| Crystal | Functional | Remark | Ec − EF at the interface [eV] |
|---|---|---|---|
| tetragonal manganese aluminum (001) deposited on orthorhombic dicalcium stannide (001) | ML-r2SCAN+rVV10 with HSE06 band edges | this method failed a lab check | 0.44 |
| perovskite Ti₃AlC(100) deposited on orthorhombic InGaN₂(100) [wurtzite (11-20)] | ML-r2SCAN+rVV10 with HSE06 band edges | this method failed a lab check | -0.25 |